Predictions of a model fitted to DFT for known or invented materials.

Q: What does an ML model of a dielectric-dependent hybrid + spin-orbit coupling give for the β-Al₀.₂₅Ga₁.₇₅O₃/β-Sc₂O₃ heterojunction (substrate: β-Ga₂O₃(001)) (remark: this method failed a lab check)?
A: The electron barrier from the first layer into the second is 1.2 eV.

Q: What does an ML model of an optimally tuned hybrid with spin-orbit coupling give for orthorhombic Y₇GdO₁₂ in I2₁2₁2₁?
A: The estimated band gap is 6.3 eV.

Q: What does ML-r²SCAN give for amorphous Fe₃₁P₁₀Se₂₈Te₃₁ (remark: a learned potential made the glass)?
A: The static dielectric constant is 19.

Task: estimate the ML-r²SCAN with HSE06's shift result for amorphous 91.9HfO₂–8.1Nb₂O₅ (mol%) (remark: a learned potential made the glass; this method failed a lab check).
Answer: estimated Tauc gap 4.4 eV

Q: What does ML-HSE06 + spin-orbit coupling give for the Si/Ge₀.₉₃₇₅Sn₀.₀₆₂₅ heterojunction (substrate: Si(001)) (remark: this method failed a lab check)?
A: The hole barrier from the first layer into the second is -1.2 eV.

Q: What does ML-r²SCAN give for Al8FeCo6Ru in Fm-3m?
A: The estimated band gap is 0.0 eV.

Task: estimate the ML model of a learned potential result for amorphous As₃₆Ga₂₁S₄₃.
Answer: density 3.7 g/cm³

Task: estimate the ML-r²SCAN+rVV10 result for rhombohedral LaSbO₃ in R3̄ (at 300 K).
Answer: isotopically pure lattice thermal conductivity 4 W/(m K)

Task: estimate the ML-r²SCAN result for orthorhombic ZnLa₆Si₂ in Imma.
Answer: shear modulus 20 GPa

Q: What does ML-r²SCAN give for amorphous Zr₃₉Se₆₁ (remark: a learned potential made the glass)?
A: The static dielectric constant is 22.

Q: What does ML-r²SCAN give for Ce2Zr5C6N in Imm2?
A: The bulk modulus is 189 GPa.

Q: What does ML-r²SCAN, quasi-harmonic to first order give for Sc5Ge3 in Pnma?
A: The mean linear thermal expansion at 300 K by r2SCAN is 11 10⁻⁶/K.

Task: estimate the ML-r²SCAN result for TaV2 on GaP(110).
Answer: interface energy 0.0 J/m²

Q: What does ML-RPBE give for the orthorhombic Al₄Zn₄La₃ (211) surface in Immm?
A: The adsorption energy of H by RPBE is -0.4 eV.

Task: estimate the ML-HSE result for amorphous 49.7MgO–23.5Al₂O₃–19.6SiO₂–7.2La₂O₃ (mol%) (remark: a learned potential made the glass).
Answer: estimated gap with tail states 5.2 eV

Q: What does ML-r²SCAN give for Cr3Ni3Pd in Amm2?
A: The phonon-limited resistivity at 300 K is 58 μΩ cm.

Task: estimate the ML-r²SCAN with HSE06's shift result for amorphous 49.2B₂O₃–46.2SiO₂–4.6Y₂O₃ (mol%) (remark: a learned potential made the glass; this method failed a lab check).
Answer: estimated Tauc gap 7.2 eV

Q: What does ML-r²SCAN+U give for monoclinic Ni₅MgHf₂O₁₀ in C2/m (at 300 K)?
A: The isotopically pure lattice thermal conductivity is 12 W/(m K).

Task: estimate the ML-r²SCAN+rVV10 with HSE06 band edges result for the RuO₂(110)–single-layer ZrSe₂ interface (remark: this method failed a lab check).
Answer: electron barrier 0.6 eV

Task: estimate the ML-r²SCAN result for tetragonal Ga₂AgPt₉ in P4/mmm.
Answer: estimated band gap 0.0 eV

Q: What does ML-r²SCAN+rVV10 with HSE06 band edges give for a Ti₂N(110) contact on SrAl₄O₇(110), coincidence cell 2 (remark: this method failed a lab check)?
A: The electron barrier is 0.9 eV.

Task: estimate the ML-r²SCAN result for PtGa2C6 in F222.
Answer: shear modulus 61 GPa

Task: estimate the ML-r²SCAN result for a crystalline Rh₃HfN₄ gate on a-HfSiO₄, with 7 O/nm² at the interface (remark: a learned potential made the glass).
Answer: unrelaxed work of separation 2.0 J/m²

Q: What does ML-r²SCAN+U give for orthorhombic MoNiFeF₉ in Pmn2₁ (at 300 K)?
A: The isotopically pure lattice thermal conductivity is 3 W/(m K).

Q: What does ML-r²SCAN+rVV10 with HSE06 band edges give for interstitial In in Rb3InAs2 in P-1 (in the growth that favours it most) (remark: further charges may be stable)?
A: The formation energy with Fermi level in mid gap is 1.0 eV.

Task: estimate the ML-HSE result for monoclinic Co₂Fe₄Li₁₂K₆Se₁₅ in C2/c.
Answer: estimated band gap 2.1 eV

Q: What does ML-r²SCAN give for amorphous Ge₅₄As₁₆S₁₀Se₂₀ (remark: a learned potential made the glass)?
A: The static dielectric constant is 20.

Task: estimate the ML-r²SCAN result for the L21 InPd₂Gd (221) surface.
Answer: work function 3.5 eV

Task: estimate the ML-r²SCAN+rVV10 result for amorphous H48C34Si18 at 1.887 g/cm³ (remark: a learned potential made the glass).
Answer: formation energy 0.0 eV/atom

Q: What does ML-r²SCAN give for monoclinic Cu₈Ge₈Sb₃P₉N₄ in C2?
A: The bulk modulus is 95 GPa.

Task: estimate the ML-r²SCAN result for LaPt2 on InGaP2(110).
Answer: interface energy 0.1 J/m²

Q: What does ML-r²SCAN give for rhombohedral GaAl₃Na₄Si₈O₂₄ in R3̄c (at 300 K)?
A: The isotopically pure lattice thermal conductivity is 5 W/(m K).